Machine-learning estimates, not calculations

## Co2MnSi(111)/NbSi2(10-11)
ML-r²SCAN+rVV10 results
work of separation: 4.6 J/m^2